a-GaSiS (atomic ratio Ga:Si:S = 44:40:16)
functional: ML-r²SCAN
remark: a learned potential made the glass
static dielectric constant: 16.5